Formula & Space group & Method & Remark & Highest optical phonon frequency at Γ [cm⁻¹] \\
\hline
AcZn2Br8F & #61 & ML-r2SCANh & without LO-TO splitting & 344 \\
Zn2Ga3Ag3HgTe9 & #8 & ML-r2SCAN+rVV10 & without LO-TO splitting & 218 \\
K2Mg2Ge2O7 & #162 & ML-r²SCAN & without LO-TO splitting & 829 \\
iron(III) tantalate & #2 & ML-HSEsol & without LO-TO splitting & 878 \\
Ba2Ag(PO4)2 & #12 & ML-r²SCAN & without LO-TO splitting & 1104 \\
Rb2CrH5 & #123 & ML-r²SCAN & without LO-TO splitting & 1654 \\
SrMgAgAs3 & #160 & ML-HSEsol & without LO-TO splitting & 274 \\
Ba3Sr3Hf2V2P2O18 & #1 & ML-r2SCAN+U & without LO-TO splitting & 995 \\
Zn4Ni2SeSO12 & #74 & ML-r2SCAN+U & without LO-TO splitting & 923 \\
Mg2In2Se5 & #164 & ML-r2SCAN+rVV10 & without LO-TO splitting & 307 \\
Li4O(O2) & #70 & ML-r²SCAN & without LO-TO splitting & 806 \\
Y2Mn2Cu3C3F30 & #2 & ML-PBEsol+U & without LO-TO splitting & 1286 \\
TlAg3Br6Cl6 & #11 & ML-r2SCAN+rVV10 & without LO-TO splitting & 315 \\
Ba3TiGe2O9 & #31 & ML-r²SCAN & without LO-TO splitting & 866 \\
Mg2Zn7CdPo8S2 & #4 & ML-HSEsol & without LO-TO splitting & 340 \\
RuP3O9 & #2 & ML-r²SCAN & without LO-TO splitting & 1277 \\
SrLaAgTe3 & Cmcm & ML-r2SCAN+rVV10 & without LO-TO splitting & 147 \\
ScGa2AlO6 & #15 & ML-r2SCAN+U & without LO-TO splitting & 781 \\
Sr4Mg2B3C9O15N9 & #1 & ML-HSE06 & without LO-TO splitting & 1832 \\
Mg4FeS5 & #166 & ML-r2SCAN+rVV10 & without LO-TO splitting & 370 \\
Dy3LuSnSe7 & P63 & ML-r²SCAN & without LO-TO splitting & 214 \\
Cu2B2O5 & #2 & ML-r2SCAN+U & without LO-TO splitting & 1460 \\
MnTi3O6 & #1 & ML-r2SCAN+U & without LO-TO splitting & 665 \\
SrMn(CO3)2 & #167 & ML-r2SCAN+U & without LO-TO splitting & 1428 \\